Estimates, from a fitted model

For each compound: ML-estimated band gap [eV]; ML-estimated heat conductivity [W/(m K)]; ML-estimated formation enthalpy [eV/atom]
orthorhombic Sm₀.₈Ho₀.₂H₂ClO₂ (Pnma), 5.85 1.45 -2.31
CaInGaO4, 4.07 5.2 -2.48
NdYbS₃, 1.79 1.37 -2.28
Zn0.98Cd0.02Te, 2.25 8.2 -0.60
Fe₂LaHoO₆, 2.03 3.96 -2.85
orthorhombic CuGd₂CsS₄ (Cmcm), 2.03 1.13 -1.89
Cs₂.₉₁Mg₀.₀₉TaS₄, 3.40 0.68 -1.49
BiAsTeSe2, 0.34 0.67 -0.20
Ce0.94Lu0.06O2, 3.17 9.5 -3.80
Li0.4Na0.6F, 11.49 7.3 -3.08
Sm₂.₄La₀.₆InGe₀.₅S₇, 2.21 0.80 -1.78
KH2Cl3O9, 7.97 1.27 -0.50
tetragonal Ce₈As₀.₀₂Sb₁.₉₈S₁₅ (I4₁cd), 2.05 0.96 -2.01
CdDyAsO, 1.61 2.47 -1.92
Nb₂LaSrCuO₇, 1.85 1.36 -2.92
K₂Hg₂.₈₅Zn₀.₁₅Ge₂S₈, 2.69 0.55 -0.66
CuFeSeO, 0.50 6.0 -0.76
Ge0.05Si0.95O2, 8.18 4.72 -3.08
Co₀.₈Ni₀.₂O₃Te, 3.42 1.63 -1.23
orthorhombic Ca₀.₉₈La₀.₀₂SnO₃ (Pnma), 4.56 4.23 -2.63
NbMg₄KO₇, 4.56 2.50 -2.92
Gd₅O₈, 5.40 4.73 -3.78
Mn₃PClO₄, 4.57 2.19 -2.12
PdSeO, 1.08 8.4 -0.46
In₁.₂Y₀.₈O₃, 3.73 7.3 -2.74
RbEuH3, 2.17 3.06 -0.51
CdAg₂Ir₂S₆, 1.08 1.73 -0.41
CsErZn₀.₉₄Cd₀.₀₆Se₃, 2.51 0.90 -1.61
Zn₁.₁Ga₁.₇₁Al₀.₀₉Ge₀.₁O₄, 4.57 7.2 -2.20
FeCdClO₂, 2.05 3.61 -1.48
Cd₀.₇₅Ni₀.₂₅S, 1.70 2.04 -0.62
NaAg3Hg2S5, 1.57 0.407 -0.32